Surrogate-model predictions

Within ML-predicted r²SCAN+rVV10, GaAs(110) on VFeSb(100) is found to have a work of separation (WoS) of 1.57 J/m^2. Within ML-predicted r²SCAN+rVV10, Ta2C(10-10) on LiOH(001) (remark: this method failed a lab check: work of separation) is found to have a work of separation (WoS) of 1.33 J/m^2. Within ML-predicted r²SCAN+rVV10, Fd-3m LaNi2(111) on P63/mmc Sr(0001) is found to have a work of separation (WoS) of 1.23 J/m^2. Within ML-predicted r²SCAN+rVV10, Pm-3m Pd3Sn(111) on Cmc21 Si2N2O(010) (remark: this method failed a lab check: work of separation) is found to have a work of separation (WoS) of 1.68 J/m^2. Within ML-predicted r²SCAN+rVV10, YNi2(100) on YbPd(110) is found to have a work of separation (WoS) of 2.44 J/m^2. NaBr(100) on KNbO3(100) was studied in ML-predicted r²SCAN+rVV10, where its work of separation (WoS) equals 0.32 J/m^2. Within ML-predicted r²SCAN+rVV10, P6/mmm LaGa2(10-12) on I4/mcm Ta2B(211) is found to have a work of separation (WoS) of 2.9 J/m^2. I-4 ZnGa2Te4(100) on Fm-3m SrF2(110) was studied in ML-predicted r²SCAN+rVV10, where its work of separation (WoS) equals 0.18 J/m^2. Pd4Se(100) on NaAlF4(010) was studied in ML-predicted r²SCAN+rVV10 (remark: this method failed a lab check: work of separation), where its work of separation (WoS) equals 0.49 J/m^2. NiB(010) on Ba3P4(110) was studied in ML-predicted r²SCAN+rVV10 (remark: this method failed a lab check: work of separation), where its work of separation (WoS) equals 1.23 J/m^2. Within ML-predicted r²SCAN+rVV10, the interface between Rh(111) and litharge-type SnO(001) (remark: this method failed a lab check: a work of adhesion's change between two substrates) is found to have an interfacial cleavage energy of 2.07 J/m^2. Within ML-predicted r²SCAN+rVV10, ScGe(001) on Y2Si2O7(110) (remark: this method failed a lab check: work of separation) is found to have a work of separation (WoS) of 1.2 J/m^2. BaCu2O2(100) on Ba3As2O8(0001) was studied in ML-predicted r²SCAN+rVV10, where its work of separation (WoS) equals 0.89 J/m^2. Within ML-predicted r²SCAN+rVV10, In4Te3(010) on ScAuSn(110) is found to have a work of separation (WoS) of 0.99 J/m^2. ScB12(111) on AlGaN2(010) [wurtzite (10-10)] was studied in ML-predicted r²SCAN+rVV10 (remark: this method failed a lab check: work of separation), where its work of separation (WoS) equals 3 J/m^2. Within ML-predicted r²SCAN+rVV10, RuO2(100) on Rb2PtS2(011) (remark: this method failed a lab check: work of separation) is found to have a work of separation (WoS) of 0.66 J/m^2.